Approximate values from a learned model (not first-principles results)

an ML model of the study of adsorption in HSE06+D4 (starting from r2SCAN+rVV10's structures) run on Pt3Ag2O4 (space group P-3m1), (0001) surface finished: CO adsorption energy (HSE06+D4) = -1.23 eV
ML-r2SCAN run on Zr5MnAl3 (space group P-4m2) finished: bulk modulus = 102 GPa
an ML model of a learned potential run on a-SiTaOx (Si:Ta = 97:3) finished: density ρ = 2.34 g cm⁻³
an ML model of a dielectric-dependent hybrid with spin–orbit coupling run on SrSnO3/SrSn0.75Hf0.25O3 heterojunction, (001) orientation, at the in-plane lattice constant of NdScO3 (remark: this method failed a lab check) finished: CBO (SrHf0.25Sn0.75O3 relative to SrSnO3) = 1.04 eV
ML-r2SCAN run on a-SiSrPOx (Si:Sr:P = 88:7:5) (remark: a learned potential made the glass) finished: static relative permittivity = 4.59
ML-r2SCAN run on Mg16Ga7NiRu7O (space group P-6m2) finished: heat of formation = -0.30 eV/atom
ML-HSE06 with spin–orbit coupling run on InAs0.8125P0.1875/InAs0.375P0.1875Sb0.4375 on InP(001) (remark: this method failed a lab check) finished: CBO (InAs0.375P0.1875Sb0.4375 relative to InAs0.8125P0.1875) = 0.24 eV
ML-r2SCAN+rVV10 run on PbY5Te4 (space group Immm) finished: predicted energy gap = 0.00 eV
ML-HSE06 with spin–orbit coupling run on Ga0.625In0.375As/AlSb0.3125As0.6875 heterojunction, (001) orientation, at the in-plane lattice constant of InP (remark: this method failed a lab check) finished: VBO (In0.375Ga0.625As relative to AlAs0.6875Sb0.3125) = 0.17 eV
ML-PBEsol run on Ti15VRu8OsPt7 (space group R3m), (11-20) surface finished: surface energy γ = 2.44 J/m^2
ML-HSE06 run on ZnAs4P2Se7 (space group C2/c) finished: predicted energy gap = 1.83 eV
ML-r2SCAN+rVV10 run on GeV4S8 (space group F-43m) finished: valence-band hole effective mass = 3.7 m0